## Ca₂Dy₄MgNiO₁₀ (R3̄, No. 148)
ML-HSE06 results
electronic permittivity: 3.72

## CuAuS₄ (P2/c, No. 13)
ML-r²SCAN results
electronic permittivity: 18.7